{"compound": "V4WCd5", "space_group": "P4/mmm", "method": "ML-r2SCAN", "d ln M/d ln V": 2.47}
{"compound": "FeCoAg4", "space_group": "I422", "method": "ML-r2SCAN", "d ln M/d ln V": 0.33}
{"compound": "Ba2TbRuO6", "space_group": "P21/c", "method": "ML-r2SCAN", "remark": "4f moments left out", "d ln M/d ln V": 0.14}
{"compound": "Mg3Fe", "space_group": "Cmme", "method": "ML-r2SCAN", "d ln M/d ln V": 0.55}
{"compound": "HfV3S2C2", "space_group": "P3m1", "method": "ML-r2SCAN", "d ln M/d ln V": 7.05}
{"compound": "CoPd5O", "space_group": "P4/mmm", "method": "ML-r2SCAN", "d ln M/d ln V": 0.19}
{"compound": "ZnCrTiF6", "space_group": "R-3", "method": "ML-r2SCAN+U", "d ln M/d ln V": 0.06}
{"compound": "FeCoIn4", "space_group": "P3m1", "method": "ML-r2SCAN", "d ln M/d ln V": 1.02}